Surrogate-model predictions

{"compound": "tetragonal barium ditelluride (112) grown on monoclinic hafnium oxide (10-1)", "method": "surrogate r2SCAN+rVV10", "work of separation [J m-2]": 1}
{"compound": "orthorhombic ruthenium diboride (001) grown on hexagonal dysprosium(0001)", "method": "surrogate r2SCAN+rVV10", "work of separation [J m-2]": 4}
{"compound": "Pbcn W2C(010) on Pbcn Mo2C(010)", "method": "surrogate r2SCAN+rVV10", "work of separation [J m-2]": 7.6}
{"compound": "rhombohedral Ca2AsI(10-11) grown on tetragonal bismuth oxyselenide (103)", "method": "surrogate r2SCAN+rVV10", "work of separation [J m-2]": 0.8}
{"compound": "orthorhombic Sr2PdO3(001) grown on tetragonal magnesium fluoride (100)", "method": "surrogate r2SCAN+rVV10", "work of separation [J m-2]": 0.4}
{"compound": "cubic iridium(111) grown on cubic sodium chloride (100)", "method": "surrogate r2SCAN+rVV10", "remark": "this method failed a lab check: work of separation", "work of separation [J m-2]": 0.5}
{"compound": "Fm-3m NbC(100) on P63/mmc BaAgSb(0001)", "method": "surrogate r2SCAN+rVV10", "remark": "this method failed a lab check: work of separation", "work of separation [J m-2]": 0.5}
{"compound": "hexagonal SrCuAs(10-10) grown on cubic calcium sulfide (100)", "method": "surrogate r2SCAN+rVV10", "work of separation [J m-2]": 0.6}
{"compound": "orthorhombic nickel germanide (001) grown on cubic Mo3Ge(100)", "method": "surrogate r2SCAN+rVV10", "work of separation [J m-2]": 3.5}
{"compound": "P4/mbm Nb3Si2(100) on P42/mnm CrO2(100)", "method": "surrogate r2SCAN+rVV10", "work of separation [J m-2]": 3.3}
{"compound": "nickel(111) deposited on B-type pentoxide-structured tantalum pentoxide (100)", "method": "surrogate r2SCAN+rVV10", "remark": "this method failed a lab check: a work of adhesion's change between two substrates", "work of separation [J m-2]": 1.2}
{"compound": "MAX-phase Ti2AlN(0001) grown on cubic BaNbO3(111)", "method": "surrogate r2SCAN+rVV10", "work of separation [J m-2]": 2.9}
{"compound": "Pnma Ni2Si(001) on Pm-3m FeNi3(100)", "method": "surrogate r2SCAN+rVV10", "work of separation [J m-2]": 4.8}
{"compound": "β-Mo2N(001) grown on cubic ruthenium aluminide (110)", "method": "surrogate r2SCAN+rVV10", "work of separation [J m-2]": 3.9}
{"compound": "titanium disilicide (001) [Cmcm] grown on monoclinic Zn3Mo2O9(101)", "method": "surrogate r2SCAN+rVV10", "remark": "this method failed a lab check: work of separation", "work of separation [J m-2]": 0.9}
{"compound": "tetragonal ditungsten boride (001) grown on tetragonal CoPt(001)", "method": "surrogate r2SCAN+rVV10", "work of separation [J m-2]": 6.4}